MgPt7As2 [I4/mmm]; ML-DFT-r2SCAN; Drude plasma frequency: 4.3 eV
Ti12In3Te2RhAu [C2]; ML-DFT-r2SCAN; Drude plasma frequency: 1.6 eV
Y4Hf2Ga9Pd2Rh2 [C2/m]; ML-DFT-r2SCAN; Drude plasma frequency: 2.9 eV
ZrPd7Sb2As2 [I4/mmm]; ML-DFT-r2SCAN; Drude plasma frequency: 4.0 eV